Rough figures, taken from calculations and perturbed at random.

Result for B on Si's site next to C on Si's site in beta-Si3N4 (P63/m), approximate r²SCAN level, E(0/+) - E_VBM: -0.25 eV.
For diffusion of the Ga_Zn-V_Zn complex in ZnO (-1 charge state), approximate HSE gives the maximum saddle-point energy of jumps in which the solute moves as 1.13 eV.
Property: binding energy Eb (energy released on pairing) for neutral pair from neutral constituents; system: Fᵢ-In_Ge in Ge; approximate HSE value: about 1.3 eV.
For the E_CBM - E(−/0) for Be on In's site in bixbyite In2O3 (Ia-3), the approximate HSE value is about 1.21 eV.
Density functional theory with approximate r²SCAN puts the E(2+/3+) - E_VBM for As on N's site in wurtzite AlN (P63mc) (remark: As_N can rearrange into a lower defect) at -0.04 eV.
We consider diffusion of the Ti_Cu-V_Cu complex in Cu, for which the approximate r²SCAN maximum saddle-point energy of jumps in which the solute moves is about 0.85 eV.
Turning to a vacancy of C next to a vacancy of C in 4H-SiC (P63mc), the approximate r²SCAN lowest energy found at a separation of 4.36 Å relative to the nearest-neighbor pair (charge state 0) amounts to about 1.91 eV.
The binding energy Eb (energy released on pairing) for neutral pair from neutral constituents obtained with approximate HSE for V_W-N_S in 2H-WS₂ (P6₃/mmc) is -0.5 eV.
Modelling Sn on Ga's site next to Ti on Ga's site in beta-Ga2O3 (C2/m) with approximate HSE, one finds that the binding energy Eb (energy released on pairing) for neutral pair from neutral constituents is -0.17 eV.
Result for Ga_Sn-F_O in α-SnO, approximate r²SCAN level, metastable E(+/2+) - E_VBM: 0.1 eV.
The table lists the approximate r²SCAN barrier to migration along the (0 0 1) plane for diffusion of the Si_Ti-V_Ti complex in hcp Ti as about 1.34 eV.
Question: For S_C-P_Si in 4H-SiC, what is the binding energy Eb (energy released on pairing) for (P_Si–S_C) (q = +1) formed from P_Si (q = +1) + S_C (q = 0) in approximate HSE? Answer: about 1.27 eV.
With the approximate r²SCAN functional, the upper bound to the energy barrier for migration in three dimensions for manganese hopping between interstitial positions in monoclinic ZrO₂ (+3 charge state, unpaired electrons: 4) works out to 2.75 eV.
With exchange and correlation described by approximate HSE06 + SOC, the electron barrier from Al₀.₅Ga₀.₅As into GaAs for the interface of AlₓGa₁₋ₓAs (x = 0.5) with GaAs, coherently strained to (001)-oriented GaAs₀.₈₇₅Sb₀.₁₂₅ is about -0.52 eV.
The value we adopt for the approximate r²SCAN interfacial segregation energy relative to bulk GaN of an interstitial fluorine atom at the interface of Al₀.₂₅Ga₀.₇₅N grown on (0001)-oriented GaN (0.95 x 10^14 cm^-2) is -0.1 eV.
Approximate HSE puts the binding energy Eb (energy released on pairing) for (Mg_Al–V_La) (q = +1) formed from Mg_Al (q = 0) + V_La (q = +1) for V_La-Mg_Al in rhombohedral perovskite LaAlO₃ (remark: the host may rearrange around Mg_Al–v_La(+1); a lower state of Mg_Al–v_La(+1) may be missing) at 1.72 eV.
For N_O-N_O in monoclinic ZrO₂, the lowest energy found at a separation of 3.88 Å relative to the nearest-neighbor pair (charge state -2) at the approximate r²SCAN level of theory is about 0.2 eV.
Using approximate r2SCAN (VASP, unrelaxed), we find that the bulk-to-site segregation energy for Ga for Si in plane 4 (site 1, with 1 Ge and 3 Si as neighbours) at a contact of amorphous Ti0.33(Si,Ge)0.67 on Si0.5Ge0.5, sample 4 is about -0.32 eV.
